Estimates, from a fitted model

The reference value for the ML-estimated band gap of Ca2HfN4Ti (P2/m) is 2.11 electron volts.